At the ML-r2SCAN+rVV10 level, Ge17H16As4S in P-1 shows a hole effective mass of 1.27 m_0.

At the ML-r2SCAN+rVV10, averaged at 300 K level, Ge2 Hf1 O6 in C2/c shows an average effective mass of holes of 3.6 m_0.

At the ML-r2SCAN level, Cs6 Si2 Zn1 in C2/m shows a hole effective mass of 1.81 m_0.

At the ML-r2SCAN level, Cd1 F8 K2 Sn1 in I$\bar{4}$ shows a hole effective mass of 15.2 m_0.

According to ML-r2SCAN, Al2Hf2O7 in C2/m has a hole effective mass of 2.52 m_0.

At the ML-r2SCAN+rVV10 level, Cl3 I1 K4 in Cmmm shows a hole effective mass of 2.75 m_0.

At the ML-r2SCAN level, F4 Mo1 O2 Rb2 in Ama2 shows a hole effective mass of 14.0 m_0.

At the ML-r2SCAN level, Bi1 Mg1 O6 Sb1 Sr1 in P$\bar{1}$ shows a hole effective mass of 2.47 m_0.

According to ML-r2SCAN+rVV10, LaS3 in P21/m has a hole effective mass of 1.54 m_0.

At the ML-r2SCAN level, Cs3 O5 Os1 in Cmcm shows a hole effective mass of 25.4 m_0.

At the ML-r2SCAN+rVV10 level, Br4 Cl10 Cu1 Na1 Pa3 in P$\bar{1}$ shows a hole effective mass of 31.0 m_0.

According to ML-r2SCAN+rVV10, B1 Cs1 Ge4 Se10 in I$\bar{4}$ has a hole effective mass of 4.0 m_0.

According to ML-r2SCAN, Na3CaH5 in I4/mcm has a hole effective mass of 1.37 m_0.

At the ML-r2SCAN+rVV10 level, S3 Sr4 Te1 in Pm$\bar{3}$m shows a hole effective mass of 0.70 m_0.

At the ML-r2SCAN+rVV10 level, Cs4 Ge3 S12 Sb2 in P3 shows a hole effective mass of 6.8 m_0.

According to ML-r2SCAN, Bi1 K2 P1 S8 W1 in Ibca has a hole effective mass of 4.0 m_0.

At the ML-r2SCAN level, Ge1 Na2 O5 Zr1 in Cc shows a hole effective mass of 2.68 m_0.

According to ML-r2SCAN, B5 O10 Tb1 Zn1 in P2$_{1}$/c has a hole effective mass of 9.9 m_0.

At the ML-r2SCAN level, C1 F2 N2 Sr2 in P$\bar{3}$m1 shows a hole effective mass of 6.7 m_0.

According to ML-r2SCAN+rVV10, PbMoO4Br in Pmn21 has a hole effective mass of 1.75 m_0.

At the ML-r2SCAN+rVV10 level, Cl1 F1 Ra1 in P4/nmm shows a hole effective mass of 3.3 m_0.

According to ML-r2SCAN, Lu1 O4 Pa1 in P4/mmm has a hole effective mass of 1.20 m_0.

At the ML-r2SCAN level, Ca2 Nb1 O6 Tm1 in P$\bar{1}$ shows a hole effective mass of 3.9 m_0.

At the ML-r2SCAN+rVV10 level, As1 Ga2 Se4 in P4/nnc shows a hole effective mass of 1.26 m_0.